Properties predicted by machine learning for materials that may not exist (not simulated directly):

formula, functional, remark, work of separation with slabs frozen at the interface geometry [J m-2]
a-HfSiO₄ with a ZnMg metal gate, ML-r²SCAN, a learned potential made the glass, 1.29
crystalline Mo3Ta on amorphous ZrO2, ML-r²SCAN, a learned potential made the glass, 2.99
"a-ZrO₂ with a crystalline La metal gate, with 4.5 interfacial O atoms per nm²", ML-r²SCAN, a learned potential made the glass, 4.42
crystalline W3YN4 on amorphous HfO2 with 4.5 O/nm² between them, ML-r²SCAN, a learned potential made the glass, 4.07
a-ZrO₂ with a crystalline AlTc metal gate, ML-r²SCAN, a learned potential made the glass, 2.59
"a-HfO₂ with a Cr₃Zr metal gate, with 7 interfacial O atoms per nm²", ML-r²SCAN, a learned potential made the glass, 3.22
IrAg on amorphous ZrO2, ML-r²SCAN, a learned potential made the glass, 0.68
Tl3Pd on amorphous HfO2, ML-r²SCAN, a learned potential made the glass, 0.30
a-Al₂O₃ with a RuSb metal gate, ML-r²SCAN, a learned potential made the glass, 0.15
largely disordered HfPt on amorphous Al2O3, ML-r²SCAN, a learned potential made the glass, 3.83
crystalline Ta3ZrN4 on amorphous Al2O3 with 2 O/nm² between them, ML-r²SCAN, a learned potential made the glass, 1.72
crystalline Nb3W on amorphous ZrO2, ML-r²SCAN, a learned potential made the glass, 3.38
a-HfO₂ with a Sc₃Pt metal gate, ML-r²SCAN, a learned potential made the glass, 3.81
a-ZrO₂ with a PbBe metal gate, ML-r²SCAN, a learned potential made the glass, 1.69
a-Al₂O₃ with a Ga₃Re metal gate, ML-r²SCAN, a learned potential made the glass, 0.76
a-HfO₂ with a Co₃Hf metal gate, ML-r²SCAN, a learned potential made the glass, 3.04